Output of a DFT surrogate for real and hypothetical materials (not simulated directly).

## amorphous Zn41Sn36N23 oxide
ML-r²SCAN+rVV10 results
remark: a learned potential made the glass
Young's modulus: 100 GPa